Properties predicted by machine learning for known or invented materials

[ML-r²SCAN+rVV10 with HSE06 band edges] KLi2PSe4 (I-42m), v_Li defect (remark: further charges may be stable): transition level ε(0/−) measured from the VBM = 0.60 eV
[ML-hybrid DFT (HSE06)] Bi2(SeO3)3 (P21/c), N_O defect (remark: further charges may be stable): transition level ε(0/−) measured from the VBM = 1.52 eV
[ML-hybrid DFT (HSE06)] BeCN2 (I-42d), Li_Be defect (remark: further charges may be stable): transition level ε(0/−) measured from the VBM = 0.69 eV
[ML-hybrid DFT (HSE06)] CaAl2O4 (P21/c), Mg_Al defect (remark: further charges may be stable): transition level ε(0/−) measured from the VBM = 1.29 eV
[ML-DFT (r2SCAN)] GaAlB2O6 (C2/c), v_O defect (remark: further charges may be stable): transition level ε(0/−) measured from the VBM = 5.63 eV
[ML-DD-RSH-CAM] HfZn4Ge2IrO12 (P1), Ag on Zn's site (remark: further charges may be stable): transition level ε(0/−) measured from the VBM = 1.89 eV
[ML-hybrid DFT (HSE06)] CaAg2ZrF8 (I-4), Ca vacancy (remark: further charges may be stable): transition level ε(0/−) measured from the VBM = 0.80 eV
[ML-hybrid DFT (HSE06)] AgIn2AsS2 (I-4m2), O_As defect (remark: further charges may be stable): transition level ε(0/−) measured from the VBM = 0.93 eV
[ML-r²SCAN with HSE06 band edges] AgCu2PSe4 (I-42m), As_Se defect (remark: further charges may be stable): transition level ε(0/−) measured from the VBM = 0.58 eV
[ML-DD-RSH-CAM] CdSiAsP (Cc), Li_Cd defect (remark: further charges may be stable): transition level ε(0/−) measured from the VBM = 0.00 eV
[ML-DD-RSH-CAM] BaAl2Si2O8 (P-3), K_Ba defect (remark: further charges may be stable): transition level ε(0/−) measured from the VBM = 2.52 eV
[ML-r²SCAN with HSE06 band edges] Ca7Zr(BO3)6 (R-3), O_i defect (remark: further charges may be stable): transition level ε(0/−) measured from the VBM = 2.38 eV